Neural-network predictions for real and hypothetical materials.

[ML-r2SCAN+rVV10] Rb2Li2NCl [R-3m]: hole effective mass mh* = 4.4 m_0
[an ML model of a dielectric-dependent hybrid+SOC] junction between KTa0.5Nb0.5O3 and LaAl0.5Y0.5O3, coherently strained to (001)-oriented LaScO3 (remark: this method failed a lab check): conduction band step from the first layer to the second layer = 3.31 eV
[ML-HSE06] Ba2MgZrSe5 [Cmc21]: predicted E_gap = 1.50 eV
[ML-r2SCAN] Sr9Pa2TaAg3O18 [P1]: ion-clamped dielectric constant = 3.93
[ML-r2SCAN] Si8O [P-3m1]: predicted E_gap = 0.66 eV
[ML-r2SCAN+rVV10] Ac4Mn3VTe8 [P63/mmc]: shear modulus μ = 24.6 GPa
[ML-r2SCAN] Zn3BaTi2O9 [P3c1]: predicted E_gap = 1.05 eV
[ML-HSE06] HgSb2F12 [R-3], (0001) surface, from the bulk band edges: ionization potential = 11.70 eV
[ML-r2SCAN+rVV10, quasi-harmonic to first order] VSb3Se8 [R-3m]: average linear CTE at 300 K (r2SCAN) = 12.8 10⁻⁶/K
[ML-r2SCAN+U] Zn3Mn2PtO9 [R-3m], (01-12) surface, from the bulk band edges: ionization potential = 6.37 eV
[ML-r2SCAN+rVV10] Li4SnSe4 [Pmmn]: static k value = 8.9
[ML-r2SCAN+rVV10] Cr(110) on MoB(110) (α-MoB structure) (remark: this method failed a lab check): work of separation (WoS) = 4.25 J/m2